Predictions of a model fitted to DFT (not first-principles results)

- Ru₂P/Si(110) Schottky junction, with Al segregation: ML-r2SCAN with HSE06 band edges (remark: this method failed a lab check) hole barrier 0.6 eV
- YTe/Ge(110) Schottky junction: ML-r2SCAN with HSE06 band edges (remark: this method failed a lab check) hole barrier 0.0 eV
- Pt₃In/Si(100) Schottky junction: ML-r2SCAN with HSE06 band edges (remark: this method failed a lab check) hole barrier 0.4 eV
- Sn/3C-SiC(110) Schottky junction: ML-r2SCAN with HSE06 band edges (remark: this method failed a lab check) hole barrier 1.6 eV
- ZrPd₃/GaSb(100) Schottky junction: ML-r2SCAN with HSE06 band edges (remark: this method failed a lab check) hole barrier 0.2 eV
- HfC/GaN(0001) Schottky junction: ML-r2SCAN with HSE06 band edges (remark: this method failed a lab check) hole barrier 2.0 eV
- VRh/InAs(100) Schottky junction: ML-r2SCAN with HSE06 band edges (remark: this method failed a lab check) hole barrier 0.5 eV
- Ti₂Ga₃/3C-SiC(110) Schottky junction: ML-r2SCAN with HSE06 band edges (remark: this method failed a lab check) hole barrier 1.8 eV
- PtSn4 on 4H-SiC(000-1): ML-r2SCAN with HSE06 band edges (remark: this method failed a lab check) hole barrier 1.1 eV
- CaAl₂/Si(111) Schottky junction, with N segregation: ML-r2SCAN with HSE06 band edges (remark: this method failed a lab check) hole barrier 0.6 eV
- YGe/4H-SiC(0001) Schottky junction: ML-r2SCAN with HSE06 band edges (remark: this method failed a lab check) hole barrier 2.0 eV
- Hf₂Au/AlGaN₂(0001̄) Schottky junction: ML-r2SCAN with HSE06 band edges (remark: this method failed a lab check) hole barrier 3.0 eV
- TaSi₂/GaN(0001̄) Schottky junction: ML-r2SCAN with HSE06 band edges (remark: this method failed a lab check) hole barrier 2.8 eV
- Ti₅Ge₃/H-terminated diamond(111) Schottky junction: ML-r2SCAN with HSE06 band edges (remark: this method failed a lab check) hole barrier 0.6 eV
- Hf2Cu on GaN(10-10): ML-r2SCAN with HSE06 band edges (remark: this method failed a lab check) hole barrier 2.6 eV
- Ta₅As₄/Si(100) Schottky junction: ML-r2SCAN with HSE06 band edges (remark: this method failed a lab check) hole barrier 0.6 eV
- Pt₂Ga₃/Ga₂AsSb(001) Schottky junction: ML-r2SCAN with HSE06 band edges (remark: this method failed a lab check) hole barrier 0.2 eV
- VSi₂/F-terminated diamond(110) Schottky junction: ML-r2SCAN with HSE06 band edges (remark: this method failed a lab check) hole barrier 4.2 eV
- NbRh/SiGe(100) Schottky junction: ML-r2SCAN with HSE06 band edges (remark: this method failed a lab check) hole barrier 0.4 eV
- TaAl3 on GaN(0001): ML-r2SCAN with HSE06 band edges (remark: this method failed a lab check) hole barrier 2.5 eV
- La₃Se₄/6H-SiC(0001) Schottky junction: ML-r2SCAN with HSE06 band edges (remark: this method failed a lab check) hole barrier 2.4 eV
- Er₃Si₅/F-terminated diamond(110) Schottky junction: ML-r2SCAN with HSE06 band edges (remark: this method failed a lab check; 4f levels left out) hole barrier 4.5 eV
- V₂Ga₅/ZnO(101̄0) Schottky junction: ML-r2SCAN with HSE06 band edges (remark: this method failed a lab check) hole barrier 2.6 eV
- IrSi/AlGaN₂(101̄0) Schottky junction: ML-r2SCAN with HSE06 band edges (remark: this method failed a lab check) hole barrier 2.5 eV